Machine-learning estimates, not calculations

Compound	Symmetry	Case	Method	Remark	Result
polar orthorhombic HfO2	Pca21	F_i-Fe_i complex	ML-predicted HSE06	shallow levels aren't counted	transition level above valence band (0/-1) 3.79 eV
α-quartz SiO2	-	C on O's site next to interstitial N	surrogate HSE06	shallow levels aren't counted	+2/+1 thermodynamic level (from VBM) 0.98 eV